These calculated values have been blurred a little, so none is exact.

For indium-vacancy-assisted migration of indium-site silicon in InP (q = -2), the energy at the top of the highest solute-atom jump at the approximate DFT-r2SCAN level of theory is about 2.33 eV.
Estimated energy at the top of the highest solute-atom jump for Ti migration by the vacancy mechanism in GaN (P63mc, wurtzite, on Ga's site, paired with a vacancy of Ga, charge -2) (approximate DFT-r2SCAN): about 1.22 eV.
We consider Ru migration by the vacancy mechanism in Au (Fm-3m, fcc, on Au's site, paired with a vacancy of Au), for which the approximate DFT-r2SCAN energy at the top of the highest solute-atom jump is 1.0 eV.
We consider oxygen-vacancy-assisted migration of oxygen-site fluorine in MgO (q = +1) (remark: At the highest saddle the closed shell isn't the lowest electronic state), for which the approximate DFT-HSE06 energy at the top of the highest solute-atom jump is about 3.6 eV.
Entry for Cl migration by the vacancy mechanism in WSe2 (P63/mmc, bulk 2H, on Se's site, paired with a vacancy of Se, charge +1): approximate DFT-r2SCAN energy at the top of the highest solute-atom jump = 2.84 eV.
Q: What is the approximate DFT-r2SCAN energy at the top of the highest solute-atom jump for aluminum-vacancy-assisted migration of aluminum-site vanadium in Al? A: 1.83 eV.
This section concerns indium-vacancy-assisted migration of indium-site boron in cubic In₂O₃ (Ia3̄, no. 206, bixbyite, q = -3), whose energy at the top of the highest solute-atom jump in approximate DFT-r2SCAN is 2.1 eV.
